Formula, Method, Specific mass [g/cm³]
a-Si10Sb13Se77, an ML model of a learned potential, 4.22